Output of a DFT surrogate for real and hypothetical materials (not first-principles results).

RuIrSb4C6N6I26 [P1] was studied in ML-hybrid DFT (HSE06), where its predicted E_g equals 1.28 eV. A (100)-oriented surface of Cr2OSe2 [C2/m] was studied in ML-r²SCAN+rVV10, where its IP equals 5.43 eV. a-(In2O3)0.682(Ga2O3)0.136(ZnO)0.182 was studied in ML-r²SCAN+rVV10 (remark: a learned potential made the glass), where its energy of formation from the elements equals -1.79 eV/atom. Within ML-r²SCAN+U, LaMg7Mn13Bi3O32 [P-3] is found to have a formation energy of -2.26 eV/atom. Within ML-DFT (r2SCAN), Tc in W at 500 K is found to have a segregation free energy at grain boundaries (ΔF_seg) of -0.65 eV. a rhodium(111) coating on titanium carbide (001) (rock salt structure) was studied in ML-r²SCAN+rVV10 (remark: this method failed a lab check), where its reversible work per unit area to separate the interface into two free surfaces equals 3.74 J m⁻². Ti6Zn23Si [Fm-3m] was studied in ML-DFT (r2SCAN), where its bulk modulus B_0 equals 113 GPa. Within ML-DFT (r2SCAN), BaAlCdH3O5 [P-1] is found to have a shear modulus G of 25.5 GPa.